{"formula": "Sr2PtAl3", "sg": "P63/mmc", "case": "(10-11) surface", "xc": "ML-r²SCAN", "surface energy σ [J m⁻²]": 0.84}
{"formula": "PdGeS3", "sg": "Pbam", "case": "(100) surface", "xc": "ML-r²SCAN", "surface energy σ [J m⁻²]": 0.07}